compound & method & remark & static relative permittivity \\
\hline
Zr15.3Ti13.3Hf4.7O66.7 glass & ML-r²SCAN & a learned potential made the glass & 25.0 \\
amorphous Nb41Ti36Si23 oxide & ML-r²SCAN & a learned potential made the glass & 17.4 \\
(Ti0.79Si0.21)O2 glass & ML-r²SCAN & a learned potential made the glass & 19.8 \\
Ta13.6W13.1O73.3 glass & ML-r²SCAN & a learned potential made the glass & 14.9 \\
germanium-arsenic-selenium glass (8 at.% Ge, 17 at.% As and 75 at.% Se) & ML-r²SCAN & a learned potential made the glass & 9.1 \\
amorphous Al73Ca15Si12 oxide & ML-r²SCAN & a learned potential made the glass & 8.4 \\
W22.5Ca4.9O72.5 glass & ML-r²SCAN & a learned potential made the glass & 10.1 \\
amorphous Sb15In15Ge19Te51 & ML-r²SCAN & a learned potential made the glass & 33.5 \\